Rough figures, taken from calculations and perturbed at random.

System: B in place of Al or Ga at the interface of Al0.25Ga0.75As on GaAs(001) (1.56×10¹⁴ per cm²); functional: approximate hybrid DFT (HSE06); energy of segregation to the interface from within Al0.25Ga0.75As: about 0.00 eV.
Density functional theory with approximate hybrid DFT (HSE06) puts the binding energy of the complex (> 0 is attractive) for neutral pair from neutral constituents for the Zn-Zn pair (Zn_Si–Zn_Si) in diamond cubic elemental silicon (Fd-3m, cubic) at about 1.77 eV.
The approximate r2SCAN+rVV10 work of separation W_sep for the FeSi(100) (P213)/SnO2(100) (P42/mnm) interface is about 2.75 J m⁻².
Our approximate DFT (r2SCAN) estimate of the (0/-2) charge transition level above the VBM for Mg on Hf's site next to Si on Hf's site in HfZrO4 (Pc, an ordered alloy) (remark: the host may rearrange around Mg_Hf–Si_Hf(0)) is 0.86 eV.
Applied to Mn in place of Ga or In at the interface of In0.5Ga0.5As on InP(001) (1.43×10¹⁴ per cm²), approximate hybrid DFT (HSE06) gives the energy for Ga-site substitution in the In0.5Ga0.5As interior with respect to the main interfacial site as -0.01 eV.
The predicted p-type barrier height for monolayer α-In2Se3 (octahedral In down) on Ta(110) (remark: the sheet didn't stay whole; this method failed a lab check: a barrier's change between two contacts, against spectra), using approximate r2SCAN+rVV10 with HSE06 band edges, is 0.85 eV.
Turning to the KCl(100) (Fm-3m)/Zr3GeO8(001) (I-42m) interface, the approximate r2SCAN+rVV10 work of separation W_sep amounts to about 0.2 J m⁻².
Checked the approximate hybrid DFT (HSE06) (+1/0) charge transition level above the VBM for P on N's site next to a vacancy of N in wurtzite GaN (P63mc) and got about 2.60 eV.
Q: What is the approximate HSE06 + spin-orbit coupling conduction band offset E_c(Al0.75Ga0.25Sb) − E_c(AlSb) for the AlSb–Ga0.25Al0.75Sb heterointerface, pseudomorphic on GaSb(001)? A: 0.20 eV.
Turning to the C-Sc pair (C_O–Sc_Zr) in m-zirconium oxide, the approximate DFT (r2SCAN) minimum energy found with respect to the nearest pair for charge -3 and defect–defect distance 4.05 Å amounts to about -0.4 eV.
Our approximate DFT (r2SCAN) estimate of the vacancy–solute binding energy (positive values indicate attraction) for diffusion of Nb-site Ge via Nb vacancies in bcc columbium is about 0.5 eV.
Note on the N-Si pair (N_O–Si_La) in hexagonal lanthanum(III) oxide (P-3m1, trigonal) (remark: the host may rearrange around N_O(+1)): binding energy of the complex (> 0 is attractive) for (N_O–Si_La) (q = +2) formed from N_O (q = +1) + Si_La (q = +1) with approximate PBE0 is 0.6 eV.
With exchange and correlation described by approximate DFT (r2SCAN), the shift in the band lineup of Ge with respect to Si for Ge on (001) Si with Sn substitution for either Ge or Si at the interface (2D concentration of 1.69×10¹⁴ atoms per cm²) is 0.0 eV.
